Machine-learning estimates, not calculations

[surrogate r²SCAN+rVV10] Cu3Au(110)/Ti2AlC(0001) interface: work of separation per unit area = 4.01 J/m²
[surrogate r²SCAN+rVV10] Mo5Si3(110)/SrCl2(111) interface (remark: this method failed a lab check: work of separation): work of separation per unit area = 0.72 J/m²
[surrogate r²SCAN+rVV10] Pm-3m YAg(111) on Pnma PtGe(011): work of separation per unit area = 2.97 J/m²
[surrogate r²SCAN+rVV10] Na2PtO2(010)/RbHgF3(110) interface: work of separation per unit area = 1.26 J/m²
[surrogate r²SCAN+rVV10] Cu3Au(111)/B-terminated aluminium diboride-structured MgB2(10−14) interface (remark: this method has passed no lab check, and failed one on pairs that react): interface separation energy = 2.46 J/m²
[surrogate r²SCAN+rVV10] Cmcm Pd3S(110) on P63/mmc Be(0001): work of separation per unit area = 2.88 J/m²
[surrogate r²SCAN+rVV10] Pd(001)/molybdenum disilicide-structured MoSi2(001) interface (remark: this method has passed no lab check, and failed one on pairs that react): interface separation energy = 4.85 J/m²
[surrogate r²SCAN+rVV10] Zr2Ni(101)/Cu(100) interface: work of separation per unit area = 3.46 J/m²
[surrogate r²SCAN+rVV10] MoSe2(0001)/KH(100) interface: work of separation per unit area = 0.32 J/m²
[surrogate r²SCAN+rVV10] ScS(100)/NiSi(001) interface: work of separation per unit area = 1.76 J/m²
[surrogate r²SCAN+rVV10] TiRu(110)/TiO2(100) [P42/mnm] interface (remark: this method failed a lab check: work of separation): work of separation per unit area = 2.12 J/m²
[surrogate r²SCAN+rVV10] Ni(111)/Y2C3(110) interface: work of separation per unit area = 2.74 J/m²
[surrogate r²SCAN+rVV10] MoC(10-10)/TiTc(100) interface: work of separation per unit area = 5.66 J/m²
[surrogate r²SCAN+rVV10] Ga(001)/TlCl(100) interface (remark: this method failed a lab check: work of separation): work of separation per unit area = 0.33 J/m²
[surrogate r²SCAN+rVV10] tetragonal BaTiO3(100)/KHoS2(0001) interface: work of separation per unit area = 0.58 J/m²
[surrogate r²SCAN+rVV10] Ta2C(0001)/BiOI(001) interface (remark: this method failed a lab check: work of separation): work of separation per unit area = 0.85 J/m²